* ScNiAuZn (F$\bar{4}$3m): ML-r2SCAN intrinsic resistivity at 300 K 20.6 μΩ·cm
* Hf$_{3}$Mo$_{7}$PdAu$_{6}$ (P1): ML-PBEsol intrinsic resistivity at 300 K 46.4 μΩ·cm
* Ti$_{2}$Cu$_{2}$Ni$_{10}$Ir (P2$_{1}$): ML-r2SCAN intrinsic resistivity at 300 K 26.9 μΩ·cm
* V$_{3}$Sb (Pm$\bar{3}$n): ML-PBEsol + SOC intrinsic resistivity at 300 K 99 μΩ·cm
* BaV$_{4}$GaSiO$_{3}$ (P6$_{3}$/mmc): ML-r2SCAN intrinsic resistivity at 300 K 79 μΩ·cm
* K$_{3}$In$_{4}$Cd$_{4}$ (I$\bar{4}$3m): ML-r2SCAN intrinsic resistivity at 300 K 45.5 μΩ·cm
* Y6Pt5Se3 (I4/mmm): ML-PBEsol + SOC intrinsic resistivity at 300 K 45.0 μΩ·cm
* VWN$_{2}$ (P$\bar{6}$m2): ML-r2SCAN intrinsic resistivity at 300 K 15.4 μΩ·cm
* Ba$_{6}$PdAl$_{2}$ (P$\bar{6}$2m): ML-PBEsol + SOC intrinsic resistivity at 300 K 187 μΩ·cm
* Pt$_{3}$As (Pnma): ML-PBEsol intrinsic resistivity at 300 K 52 μΩ·cm
* Pb$_{7}$LaO$_{8}$ (Fm$\bar{3}$m): ML-PBEsol intrinsic resistivity at 300 K 62 μΩ·cm
* Sc$_{7}$Ti$_{23}$AlZn$_{2}$Ag$_{21}$ (P$\bar{3}$m1): ML-PBEsol intrinsic resistivity at 300 K 103 μΩ·cm
* NdIrBi$_{2}$ (C2): ML-r2SCAN intrinsic resistivity at 300 K 95 μΩ·cm
* Nb$_{2}$V$_{2}$Te$_{6}$W$_{3}$Se$_{6}$ (Pmm2): ML-r2SCAN intrinsic resistivity at 300 K 116 μΩ·cm
* Ba$_{2}$CaSn$_{2}$Te$_{2}$ (P2$_{1}$/m): ML-r2SCAN intrinsic resistivity at 300 K 80 μΩ·cm
* Sb2S (Pnnm): ML-PBEsol intrinsic resistivity at 300 K 35.2 μΩ·cm
* LiNi4In (F-43m): ML-r2SCAN intrinsic resistivity at 300 K 11.0 μΩ·cm
* La$_{3}$ZrN$_{4}$ (I4$_{1}$/acd): ML-r2SCAN intrinsic resistivity at 300 K 53 μΩ·cm
* SrMnNiAs$_{2}$ (I$\bar{4}$m2): ML-r2SCAN intrinsic resistivity at 300 K 66 μΩ·cm
* TbZrTiAg$_{6}$Ir (P$\bar{1}$): ML-r2SCAN intrinsic resistivity at 300 K 47 μΩ·cm
* Ti$_{4}$Mn$_{4}$N (R$\bar{3}$m): ML-PBEsol intrinsic resistivity at 300 K 82 μΩ·cm
* La$_{6}$Ga$_{5}$Cu$_{12}$Ge$_{5}$ (C2/m): ML-r2SCAN intrinsic resistivity at 300 K 65 μΩ·cm
* Ca2Pd6Zn5 (I4/mmm): ML-r2SCAN intrinsic resistivity at 300 K 10.6 μΩ·cm
* VFe$_{3}$ (I4/mmm): ML-PBEsol intrinsic resistivity at 300 K 14.3 μΩ·cm
* Mn2Ni5Ge (P4/mmm): ML-r2SCAN intrinsic resistivity at 300 K 10.4 μΩ·cm
* Mn$_{2}$NbAl$_{2}$CrB$_{5}$ (Cmcm): ML-r2SCAN intrinsic resistivity at 300 K 35.9 μΩ·cm
* V12CoSn3 (Pmmm): ML-r2SCAN intrinsic resistivity at 300 K 190 μΩ·cm
* HfV3N4 (R-3m): ML-PBEsol intrinsic resistivity at 300 K 67 μΩ·cm
* YSnSb (Cmcm): ML-r2SCAN intrinsic resistivity at 300 K 20.6 μΩ·cm
* Ho$_{10}$CoNiSb$_{4}$ (C2/m): ML-r2SCAN intrinsic resistivity at 300 K 148 μΩ·cm
* YbIn (P312): ML-r2SCAN intrinsic resistivity at 300 K 23.6 μΩ·cm
* NdAlSi2 (Cmcm): ML-r2SCAN intrinsic resistivity at 300 K 25.2 μΩ·cm